Task: estimate the ML-r²SCAN result for a MgMo/HfO₂ gate stack (remark: a learned potential made the glass; this method failed a lab check).
Answer: effective metal work function 3.32 eV

Q: What does ML-r²SCAN give for a BiSi/HfO₂ gate stack (remark: a learned potential made the glass; this method failed a lab check)?
A: The effective metal work function is 4.12 eV.

Task: estimate the ML-r²SCAN result for a crystalline ZrHfAg₂/Al₂O₃ gate stack (remark: a learned potential made the glass; this method failed a lab check).
Answer: effective metal work function 3.78 eV

Q: What does ML-r²SCAN give for crystalline Ta3MoN4 on amorphous HfSiO4 (remark: a learned potential made the glass; this method failed a lab check)?
A: The effective metal work function is 5.16 eV.

Task: estimate the ML-r²SCAN result for a crystalline Pt₃Ir/HfSiO₄ gate stack, with 7 interfacial O atoms per nm² (remark: a learned potential made the glass; this method failed a lab check).
Answer: effective metal work function 6.49 eV

Q: What does ML-r²SCAN give for an AgAu/ZrO₂ gate stack (remark: a learned potential made the glass; this method failed a lab check)?
A: The effective metal work function is 4.36 eV.

Task: estimate the ML-r²SCAN result for an Al₃Ga/SiO₂ gate stack (remark: a learned potential made the glass; this method failed a lab check).
Answer: effective metal work function 3.96 eV

Task: estimate the ML-r²SCAN result for a crystalline Hf₃TaC₄/HfO₂ gate stack, with 7 interfacial O atoms per nm² (remark: a learned potential made the glass; this method failed a lab check).
Answer: effective metal work function 3.66 eV

Q: What does ML-r²SCAN give for an Os₃Hf/ZrO₂ gate stack (remark: a learned potential made the glass; this method failed a lab check)?
A: The effective metal work function is 4.13 eV.

Task: estimate the ML-r²SCAN result for a BaSb/ZrO₂ gate stack (remark: a learned potential made the glass; this method failed a lab check).
Answer: effective metal work function 3.61 eV

Q: What does ML-r²SCAN give for a crystalline NbW/ZrO₂ gate stack, with 7 interfacial O atoms per nm² (remark: a learned potential made the glass; this method failed a lab check)?
A: The effective metal work function is 4.12 eV.

Q: What does ML-r²SCAN give for a SbNb/HfO₂ gate stack (remark: a learned potential made the glass; this method failed a lab check)?
A: The effective metal work function is 4.50 eV.